Estimates for ideal, clean interfaces

monoclinic LuTaO4(010) grown on trigonal Te(10-10) / ML-estimated r²SCAN+rVV10 / ideal work of separation (W_sep) 0.24 J/m^2
Ce(111) on LiCl(001) (rock salt structure) / ML-estimated r²SCAN+rVV10 (remark: this method failed a lab check: a work of adhesion's change between two substrates) / separation work 0.49 J/m^2
cubic BaMoO3(100) grown on orthorhombic LaYO3(100) / ML-estimated r²SCAN+rVV10 (remark: this method failed a lab check: work of separation) / ideal work of separation (W_sep) 1.51 J/m^2
trigonal NiTe2(0001) grown on hexagonal MoSe2(0001) / ML-estimated r²SCAN+rVV10 (remark: this method failed a lab check: work of separation) / ideal work of separation (W_sep) 0.34 J/m^2
Sr(001) on TaN(001) (rock salt structure) / ML-estimated r²SCAN+rVV10 (remark: this method has passed no lab check, and failed one on pairs that react) / separation work 1.27 J/m^2
monoclinic As2S3(010) grown on orthorhombic CaB2O4(001) / ML-estimated r²SCAN+rVV10 / ideal work of separation (W_sep) 0.33 J/m^2
Fm-3m Co2MnGe(110) on F-43m GaP(110) / ML-estimated r²SCAN+rVV10 (remark: this method failed a lab check: work of separation) / ideal work of separation (W_sep) 2.24 J/m^2
Pnnm PtGe2(110) on F-43m TiPtGe(110) / ML-estimated r²SCAN+rVV10 (remark: this method failed a lab check: work of separation) / ideal work of separation (W_sep) 2.39 J/m^2
R-3m PtCoO2(0001) on Pm-3m PrB6(111) / ML-estimated r²SCAN+rVV10 / ideal work of separation (W_sep) 4.81 J/m^2
tetragonal ZrSiS(001) grown on orthorhombic Si2CN4(100) / ML-estimated r²SCAN+rVV10 (remark: this method failed a lab check: work of separation) / ideal work of separation (W_sep) 0.48 J/m^2
Pm-3m TmAu(111) on P-3m1 Mg3Sb2(10-11) / ML-estimated r²SCAN+rVV10 (remark: this method failed a lab check: work of separation) / ideal work of separation (W_sep) 1.54 J/m^2
orthorhombic CaAg(001) grown on tetragonal Mo2N(001) / ML-estimated r²SCAN+rVV10 / ideal work of separation (W_sep) 1.97 J/m^2
V(110)–BaO-ended BaSnO3(001) interface / ML-estimated r²SCAN+rVV10 (remark: this method failed a lab check: a work of adhesion's change between two substrates) / separation work 1.48 J/m^2
Pm-3m PrHg(110) on I-43d Cu15Si4(110) / ML-estimated r²SCAN+rVV10 / ideal work of separation (W_sep) 2.43 J/m^2
orthorhombic CuTe(001) grown on monoclinic B4C(010) / ML-estimated r²SCAN+rVV10 (remark: this method failed a lab check: work of separation) / ideal work of separation (W_sep) 1.56 J/m^2
L21 Co2MnSn(111) grown on trigonal PtSe2(0001) / ML-estimated r²SCAN+rVV10 / ideal work of separation (W_sep) 2.01 J/m^2
Tl(0001) on TaN(10−11) (ε-TaN structure) / ML-estimated r²SCAN+rVV10 (remark: this method has passed no lab check, and failed one on pairs that react) / separation work 1.39 J/m^2
face-centered cubic Pt(111) grown on cubic YP(100) / ML-estimated r²SCAN+rVV10 / ideal work of separation (W_sep) 2.8 J/m^2
L12 NbRh3(110) grown on tetragonal TiH2(101) / ML-estimated r²SCAN+rVV10 / ideal work of separation (W_sep) 3.66 J/m^2
hexagonal Co(10-10) grown on tetragonal YSi2(101) / ML-estimated r²SCAN+rVV10 / ideal work of separation (W_sep) 3.6 J/m^2
tetragonal NbAs(001) grown on cubic BAs(111)A / ML-estimated r²SCAN+rVV10 (remark: this method failed a lab check: work of separation) / ideal work of separation (W_sep) 3.54 J/m^2
hexagonal MoTe2(0001) grown on cubic LuNiSb(110) / ML-estimated r²SCAN+rVV10 / ideal work of separation (W_sep) 0.79 J/m^2
Ce(111) on Mo2C(111) (ζ-Fe2N structure) / ML-estimated r²SCAN+rVV10 (remark: this method has passed no lab check, and failed one on pairs that react) / separation work 3.62 J/m^2
tetragonal CoPt(101) grown on α-W(110) / ML-estimated r²SCAN+rVV10 / ideal work of separation (W_sep) 5.06 J/m^2